Surrogate-model predictions

We ran estimated r2SCAN+rVV10 on Pnnm Pd2B(110) on F-43m YPtSb(110) (remark: this method failed a lab check: work of separation) and found that its W_sep is 2.15 J/m^2.